NH4AlGeO4 (space group I-4), at 300 K; ML-r²SCAN; Λ_median of heat-carrying phonons 28.1 nm
Ba3Fe2SeO9 (space group P63mc), at 300 K; ML-r²SCAN+U; Λ_median of heat-carrying phonons 25.9 nm
Be2Si2As3P (space group C2), at 300 K; ML-r²SCAN; Λ_median of heat-carrying phonons 544 nm
Ba2ScCu5Po6 (space group P-42m), at 300 K; ML-r²SCAN; Λ_median of heat-carrying phonons 16.7 nm
Li2HgVS4 (space group I-42m), at 300 K; ML-r²SCAN; Λ_median of heat-carrying phonons 22.6 nm
ZnTiSeO6 (space group P-31c), at 300 K; ML-r²SCAN; Λ_median of heat-carrying phonons 13.9 nm
Be(AsF6)2 (space group P-1), at 300 K; ML-r²SCAN+rVV10; Λ_median of heat-carrying phonons 8.1 nm
Ag6ZrWSe8 (space group F-43m), at 300 K; ML-r²SCAN; Λ_median of heat-carrying phonons 47 nm